Machine-learning estimates, not calculations

| Formula | Functional | Remark | Result |
|---|---|---|---|
| IrSi(010) [Pnma] on top of TiSe₂(0001) [P3̄m1] | surrogate r2SCAN+rVV10 | - | separation work 1.1 J m-2 |
| TbHg(110) [Pm3̄m] on top of LiAlSi(110) [F4̄3m] | surrogate r2SCAN+rVV10 | this method failed a lab check: work of separation | separation work 1.7 J m-2 |
| Mo₅Ge₃(100) [I4/mcm] on top of TiSi₂(010) [Cmcm] | surrogate r2SCAN+rVV10 | - | separation work 3.2 J m-2 |
| P42/mnm MoO2(100) on Pnma Ni3B(001) | surrogate r2SCAN+rVV10 | - | separation work 1.7 J m-2 |
| I4/mcm W2B(101) on I4/mmm NbPd3(001) | surrogate r2SCAN+rVV10 | - | separation work 5.3 J m-2 |
| VNi₃(001) [I4/mmm] on top of Ti(0001) [P6₃/mmc] | surrogate r2SCAN+rVV10 | - | separation work 5.5 J m-2 |
| Cu(111) on SrMoO4(112) (scheelite structure) | surrogate r2SCAN+rVV10 | this method failed a lab check: a work of adhesion's change between two substrates | ideal work of separation (W_sep) 0.7 J m-2 |
| VNi₃(001) [I4/mmm] on top of HgF₂(100) [Fm3̄m] | surrogate r2SCAN+rVV10 | this method failed a lab check: work of separation | separation work 3.7 J m-2 |